Machine-learning estimates

Formula, Symmetry, System, Theory, Remark, Result
YGa3, No. 63, -, ML-r2SCAN meta-GGA, -, bulk modulus under hydrostatic loading 76 GPa
CaAuInAl, No. 36, -, ML-r2SCAN meta-GGA, -, ρλ figure of merit along the worst transport axis 26.4 ×10⁻¹⁶ Ω m²
C7H10AgBrN2O4, No. 2, -, ML-r2SCAN+rVV10, -, electron effective mass mn* (density of states) 7.5 m_0
Ba4Sb2O9, No. 14, -, ML-r2SCAN shifted to the HSE06 gap, -, α_direct at λ = 589 nm 0.0 per μm
Zr2IrMn, Amm2, -, ML-r2SCAN meta-GGA, -, plasmonic figure of merit −ε′/ε″ at 633 nm 0.10
Ag(111)/NbO(110) (niobium monoxide structure), -, -, ML-r2SCAN+rVV10, this method failed a lab check, Wad (capped at 2γ_metal) 2.09 J m⁻²
YInGaSb, No. 47, -, ML-r2SCAN meta-GGA, -, bulk modulus under hydrostatic loading 62 GPa
KDySiO4, No. 29, -, ML-r2SCAN meta-GGA, -, highest longitudinal-optic (LO) polar mode frequency 1053 cm-1
Sc4Pt2NiCu, R-3m, -, ML-r2SCAN meta-GGA, -, longitudinal sound velocity 4.73 km/s
Sc2MgGe3Se, No. 129, -, ML-r2SCAN meta-GGA, -, modulus of elasticity 119 GPa
cesium magnesium phosphate, No. 14, -, ML-r2SCAN meta-GGA, -, longitudinal sound velocity 4.24 km/s
Na6PbCl8, No. 225, -, ML-r2SCAN with spin–orbit coupling, -, "bandgap (r2SCAN, SOC included) 3.90 eV"
Ge4O3Se3, No. 160, -, ML-r2SCAN+rVV10, -, energy of cohesion 4.09 eV per atom
Rh2O3(II)-type Ga2O3, -, "Tc on Ga's site, in the growth that favours it most", ML-r2SCAN with HSE06 band edges, further charges may be stable, formation energy E_f of the defect with charge +2 for a Fermi level at the top of the valence band -3.86 eV
Sb2OF4, No. 15, -, ML-HSE06 hybrid DFT, -, electronic polarizability αe 10.7 Å³ per formula unit
Y2Cu2Ga, No. 65, -, ML-r2SCAN meta-GGA, -, average sound velocity 2.40 km/s
Sc2IrPtAl4, No. 38, -, ML-r2SCAN meta-GGA, -, plasmonic figure of merit −ε′/ε″ at 633 nm 0.14
Pb3S2F2, No. 199, -, ML-r2SCAN meta-GGA, -, valence-band separation Ev1 − Ev2 0.030 eV
LiYTi2Si2O10, No. 5, -, ML-r2SCAN meta-GGA, -, V/N 11.0 Å³/atom
Zn2Cu3NiSn5, Fm-3m, -, ML-r2SCAN meta-GGA, -, imaginary part of the interband dielectric function at 1.5 eV 31.9
LiNdHf2N4, No. 63, -, ML-r2SCAN meta-GGA, 4f levels left out, "estimated direct gap Eg,dir with spin-orbit coupling included 0.66 eV"
Sc9Co3Sn4, No. 221, -, ML-r2SCAN meta-GGA, -, CIELAB lightness L* 75.8
BaSnTi3O9, P-6c2, -, ML-r2SCAN meta-GGA, -, specific heat at constant volume at 298 K 0.489 kJ/(kg K)
LaCuUAl, P21/c, -, ML-r2SCAN meta-GGA, -, vibrational contribution to the free energy at 200 K -10.0 meV/atom
NiScIO6, No. 163, -, ML-r2SCAN meta-GGA, -, electron effective mass in the ab plane 0.61 m_0
"Pm-3m NdZn(110) on Fm-3m Cu(111), fit 2", -, -, ML-r2SCAN+rVV10, -, work function of the film minus that of the substrate -1.50 eV
C12H7Cl2NO6, No. 7, -, ML-r2SCAN+rVV10 shifted to the HSE06 gap, -, birefringence at a wavelength of 589 nm 0.61
silver molybdate, No. 61, -, ML-r2SCAN+U and HSE06, -, total intensity of the IR-active modes 4410 km/mol
Pm-3m YPt3(111) on Pm-3m Ni3Ge(100), -, -, ML-r2SCAN+rVV10, -, work function of the film minus that of the substrate -0.64 eV
Ta2Al5Mo2Pd5Au2, I4/mmm, -, ML-r2SCAN meta-GGA, -, interband ε2 averaged over 800–2500 nm 32.9
non-crystalline Si0.61Zr0.32B0.07OxNy (N/(N+O) = 0.23), -, -, ML-r2SCAN+rVV10, a learned potential made the glass, bond length averaged over all bonds 1.837 Å
GeP2Se7, No. 70, "neutral phosphorus-site vacancy (VP), under phosphorus-rich conditions", ML-r2SCAN+rVV10, -, formation energy without structural relaxation 4.31 eV